Approximate values: calculated results with some random noise added.

For aluminum substituting for silicon in alpha-quartz silica, we find the approximate r2SCAN meta-GGA (+/0) thermodynamic transition level above the valence band edge to be about -0.46 eV.
For the pairing energy (neutral pair from neutral constituents, positive = bound) for N on O's site next to Zn on Ga's site in InGaZnO4 (P2/m, an ordered alloy), the approximate HSE06 hybrid DFT value is about 0.66 eV.
Method: approximate r2SCAN meta-GGA; property: dopant energy at the interface relative to that in bulk In0.25Ga0.75As; structure: the N-on-As substitutional defect at the interface of In0.25Ga0.75As on (001)-oriented GaAs (1.56×10¹⁴ per cm²); value: about 0.05 eV.
We report the approximate HSE06 hybrid DFT (−/3−) thermodynamic transition level above the valence band edge for Mg on Hf's site next to interstitial H in HfO2 (Pca21) as about 4.25 eV.
The value we adopt for the approximate HSE06 hybrid DFT (−/2−) thermodynamic transition level below the conduction band edge of Mg on Al's site next to Zr on Al's site in alpha-Al2O3 (R-3c) is -0.18 eV.
With exchange and correlation described by approximate r2SCAN meta-GGA, the energy change on moving the impurity from bulk germanium to the interface for Cu in an interfacial interstitial site of the Ge-on-Si0.25Ge0.75(001) heterostructure (1.59×10¹⁴ per cm²) (remark: another sort of site lies lower; the alloy is an ordered stand-in) is -0.17 eV.
The table lists the approximate HSE06 with spin–orbit coupling VBM of Al0.875Ga0.125As relative to Al0.375Ga0.625As for the Ga0.125Al0.875As/Ga0.625Al0.375As heterojunction grown on GaAs(001) as -0.33 eV.
System: V_Cu-mediated Mg_Cu diffusion in fcc copper (Fm-3m); functional: approximate r2SCAN meta-GGA; E_bind of the vacancy-impurity complex (attractive if > 0): about 0.15 eV.
Within approximate dielectric-dependent hybrid with spin–orbit coupling, the CBM of LaGaO3 relative to BiAl0.75Ga0.25O3 for the BiGa0.25Al0.75O3/LaGaO3 heterojunction grown on BiAl0.75Ga0.25O3(001) (remark: this method failed a lab check: barrier for electrons) comes to 1.5 eV.
For the VBM of CdS relative to InN for a cubic CdS(110)/InN(11-20) heterostructure, the approximate r²SCAN+rVV10 with HSE06 band edges value is about -0.11 eV.
In the case of the oxygen vacancy complexed with titanium substituting for hafnium in zircon-type hafnium silicate, the (2+/+) thermodynamic transition level above the valence band edge from approximate PBE0 is 3.79 eV.
At the approximate HSE06 with spin–orbit coupling level, the VBM of Ge relative to Si0.40625Ge0.59375 for the Ge/Ge0.59375Si0.40625 heterojunction grown on Ge(001) is about 0.3 eV.
With exchange and correlation described by approximate HSE06 hybrid DFT, the energy at the Si site in the second atomic layer of Si0.75Ge0.25 relative to the main interface site for Zn in place of Ge or Si at the interface of Si0.75Ge0.25 on Si(110) (1.19×10¹⁴ per cm²) (remark: the alloy is an ordered stand-in) is 0.01 eV.
For substitutional Pb on Ge or Si sites at the Si0.75Ge0.25/Si(001) interface (1.69×10¹⁴ per cm²) (remark: the alloy is an ordered stand-in), the dopant energy at the interface relative to that in bulk Si0.75Ge0.25 at the approximate r2SCAN meta-GGA level of theory is -0.1 eV.
As for substitutional S on Ge or Si sites at the Si0.75Ge0.25/Si(001) interface (1.69×10¹⁴ per cm²) (remark: the alloy is an ordered stand-in), the energy change on moving the impurity from bulk silicon to the interface with approximate r2SCAN meta-GGA comes out at about -0.08 eV.
For substitutional Bi on Ge or Si sites at the Si0.5Ge0.5/Ge(001) interface (1.55×10¹⁴ per cm²) (remark: the alloy is an ordered stand-in), the dopant energy at the interface relative to that in bulk Si0.5Ge0.5 at the approximate HSE06 hybrid DFT level of theory is about 0.0 eV.
